ML-r²SCAN predicts that CeSc₂O (Cmmm, No. 65) has an electron-phonon resistivity at 300 K of 51 μΩ·cm.
ML-r²SCAN gives Hf₆La₄N₈F₅ (P-31m, No. 162) an electron-phonon resistivity at 300 K of 41.7 μΩ·cm.
ML-r²SCAN predicts that HfSi₅Te₆ (P-62m, No. 189) has an electron-phonon resistivity at 300 K of 79 μΩ·cm.
ML-r²SCAN predicts that TmCa3 (Pm) has an electron-phonon resistivity at 300 K of 46.3 μΩ·cm.
ML-r²SCAN predicts that Ga₂Ti₂N (P-6m2, No. 187) has an electron-phonon resistivity at 300 K of 32.4 μΩ·cm.
ML-r²SCAN predicts that RhSrSi₃ (I4mm, No. 107) has an electron-phonon resistivity at 300 K of 28.3 μΩ·cm.
ML-PBEsol + spin-orbit coupling predicts that Ti₂CoSe₄ (C2/m, No. 12) has an electron-phonon resistivity at 300 K of 111 μΩ·cm.
ML-PBEsol predicts that Au₂Pd₃Mn₃ (Pmn2₁, No. 31) has an electron-phonon resistivity at 300 K of 12.8 μΩ·cm.